Output of a DFT surrogate for real and hypothetical materials (not calculations)

Calculations on tetragonal Ti₂Ru₂In (space group P4/mbm) with ML-r²SCAN yield a shear elastic modulus of 66 GPa.
With ML-r2SCAN+rVV10, we obtain for tetragonal Dy₄In₄GeSe₈ (space group I4/m) (at 300 K) a κ_lat without phonon-isotope scattering of 0.8 W m-1 K-1.
With ML-r2SCAN+rVV10, we obtain for Cs7B4Se8 (space group P42mc) a hole effective mass m_p* of 10 mₑ.
With ML-r2SCAN+D3, we obtain for amorphous Ga₀.₂Ge₀.₀₅Se₀.₇₅ (remark: a learned potential made the glass) a predicted band gap excluding tail states of 1.4 eV.